formula & symmetry & case & method & remark & result \\
\hline
interface of CaZr$_{0.75}$Hf$_{0.25}$O$_3$ with Ca$_{0.5}$Pb$_{0.5}$Zr$_{0.5}$Sn$_{0.5}$O$_3$, coherently strained to (001)-oriented KTaO$_3$ & - & - & an ML model of a dielectric-dependent hybrid + spin-orbit coupling & this method failed a lab check & valence band offset E$_v$(CaZr$_{0.75}$Hf$_{0.25}$O$_3$) − E$_v$(Ca$_{0.5}$Pb$_{0.5}$Zr$_{0.5}$Sn$_{0.5}$O$_3$) -1.31 eV \\
PdZnF$_6$ & R-3, No. 148 & Li$_{\mathrm{Zn}}$, under the most favorable growth conditions for the defect & ML-r²SCAN with HSE06 band edges & further charges may be stable & defect formation energy E^f for a mid-gap Fermi level 0.64 eV \\
amorphous Al$_2$O$_3$/largely disordered Pt$_3$Y interface, with 2 interfacial O atoms per nm² & - & - & ML-r²SCAN & a learned potential made the glass & work of adhesion W$_{ad}$ for rigid separation 2.97 J/m2 \\
MgCs$_2$Cl$_4$ & I4/mmm, No. 139 & - & ML-r²SCAN & - & rigidity modulus 9.6 GPa \\
amorphous Sn75Si14Co11 oxide & - & - & ML-r²SCAN & a learned potential made the glass & static relative permittivity ε$_r$ 13.1 \\
tungsten(IV) selenide & P6$_3$/mmc, No. 194 & N$_{\mathrm{Se}}$ & ML-r²SCAN+rVV10 with HSE06 band edges & further charges may be stable & E(0/-) - E$_{VBM}$ 0.28 eV \\
LaHf4TiAs2N5 & C2 & - & ML-r²SCAN & - & K$_0$ 145 GPa \\
amorphous Ge38Sn33Hf29 & - & - & ML-r²SCAN with HSE06's shift & a learned potential made the glass; this method failed a lab check & predicted E$_g$ (Tauc) 1.42 eV \\
Sr$_4$SeO$_{10}$F & P2/c, No. 13 & - & ML-r²SCAN and HSE06 & - & ε$_{inf}$ 2.83 \\
Au(001) bonded to SrF$_2$(110) & - & - & ML-r²SCAN+rVV10 with HSE06 band edges & - & electron Schottky barrier 5.01 eV \\
YRh2IrC & R-3m & (10-17) surface & ML-r²SCAN & - & work function 4.05 eV \\
orthorhombic ScAlN$_2$(110) [wurtzite (10-10)] covered by marcasite-type NiSb$_2$(010), fit 4 & - & - & ML-r²SCAN+rVV10 with HSE06 band edges & this method failed a lab check & electron Schottky barrier 1.97 eV \\
Cd6Ag2P2Se9S3 & Cc & - & ML-r²SCAN & - & static ε$_r$ 11.1 \\
Bi$_3$Ni$_3$Pr$_2$La$_4$ & Pmc2$_1$, No. 26 & - & ML-r²SCAN+rVV10 & - & rigidity modulus 27.4 GPa \\
EuRu$_3$·6H$_2$O & P2/c, No. 13 & - & ML-r²SCAN+rVV10 & - & predicted E$_g$ 0.00 eV \\
Sc$_6$Sb$_2$TeCl$_6$ & P-3m1, No. 164 & - & ML-r²SCAN & - & predicted E$_g$ 0.00 eV \\
Rh$_8$PdTi$_8$Ba$_2$ & R3m, No. 160 & (01-12) facet & ML-r²SCAN & - & surface energy γ 1.29 J/m2 \\
interface of Al$_{0.1875}$Ga$_{0.8125}$N with In$_{0.375}$Al$_{0.625}$N, coherently strained to (0001)-oriented Al$_{0.25}$Ga$_{0.75}$N & - & - & ML-HSE06 + spin-orbit coupling & this method failed a lab check & valence band offset E$_v$(Al$_{0.1875}$Ga$_{0.8125}$N) − E$_v$(In$_{0.375}$Al$_{0.625}$N) -0.22 eV \\
bixbyite-type bismuth sesquioxide & - & N$_{\mathrm{O}}$ & ML-r²SCAN with HSE06 band edges & further charges may be stable & E(0/-) - E$_{VBM}$ 0.93 eV \\
Hf$_2$Au contact to Ga$_2$AsSb(001) & - & - & ML-r²SCAN with HSE06 band edges & this method failed a lab check & electron Schottky barrier -0.02 eV \\
C36H34N4O4 & P-1 & - & ML-r²SCAN+rVV10 & - & electron effective mass 6.8 mₑ \\
Al$_2$FeAg$_8$ & C2/m, No. 12 & - & ML-r²SCAN & - & predicted E$_g$ 0.00 eV \\
Ba$_9$Ge$_3$N$_2$ & P-3m1, No. 164 & (21-32) facet & ML-r²SCAN & - & work function 2.21 eV \\
non-crystalline AsSbSe (atomic ratio As:Sb:Se = 25:9:66) & - & - & an ML model of a learned potential & - & dens. 4.47 g/cc \\